Machine-learning estimates, not calculations

[estimated HSE06] monoclinic Ga2O3, Al on Ga's site next to Ni on Ga's site: binding energy (positive if they attract) (Fermi level at mid-gap) = -0.03 eV
[surrogate HSE06] fluorite CaF2, Y substituting for Ca directly beside an interstitial Be atom: binding energy (Fermi level at the conduction band's bottom) = 0.37 eV